Surrogate-model predictions

Pm-3m BaMoO3(100)/R-3m NaYS2(10-14) stack by surrogate r²SCAN+rVV10 (remark: this method failed a lab check: work of separation) → work of separation 1.87 J/m²
P-3m1 TiTe2(0001)/P6_3/mmc TaS2(0001) stack by surrogate r²SCAN+rVV10 → work of separation 0.34 J/m²